ML estimates for known or invented materials

| compound | functional | specific interfacial energy [J/m^2] |
|---|---|---|
| europium in contact with aluminum nitride (000-1) | ML-r2SCAN | 1.1 |
| niobium carbide in contact with gallium arsenide (110) | ML-r2SCAN | 0.8 |
| titanium nitride in contact with InAlP2 (001) | ML-r2SCAN | 1.5 |
| Pt2Ge on CdTe(001) | ML-r2SCAN | 0.7 |
| MgIr2 in contact with zinc telluride (110) | ML-r2SCAN | 0.6 |
| ErSb on 4H-SiC(0001) | ML-r2SCAN | 1.8 |
| nickel arsenide in contact with zinc telluride (110) | ML-r2SCAN | 1.0 |
| cobalt distannide in contact with InGaP2 (001) | ML-r2SCAN | 0.6 |